Estimates for ideal, clean interfaces

crystal; functional; remark; work of separation [J/m²]
Mo3B2(110)/titanium monoboride (210); estimated r2SCAN+rVV10; -; 5.37
P4/nmm Ta2Se(001) on Fd-3m MgIn2S4(100); estimated r2SCAN+rVV10; this method failed a lab check: work of separation; 0.33
MnGa(001)/dicobalt silicide (100); estimated r2SCAN+rVV10; -; 4.78
Nb(110) on ZnGa2O4(001) (spinel structure); estimated r2SCAN+rVV10; this method failed a lab check: a work of adhesion's change between two substrates; 1.88
niobium monoboride (001)/tungsten carbide (10-11); estimated r2SCAN+rVV10; -; 4.39
Cmcm TaB(001) on Fm-3m BaS(100); estimated r2SCAN+rVV10; this method failed a lab check: work of separation; 1.67
tin(101)/TiRe(100); estimated r2SCAN+rVV10; -; 3.97
Fd-3m ZrW2(111) on Fddd TiSi2(001); estimated r2SCAN+rVV10; -; 5.07
cubic cadmium selenide (110)/rhombohedral lanthanum aluminate (11-20); estimated r2SCAN+rVV10; -; 0.8
lead(111)/ruthenium diboride (100); estimated r2SCAN+rVV10; -; 1.81
aluminum nitride (11-20)/lanthanum borate (101); estimated r2SCAN+rVV10; -; 1.44
Ti3Ge(101)/hexagonal gallium nitride (11-20); estimated r2SCAN+rVV10; this method failed a lab check: work of separation; 3.34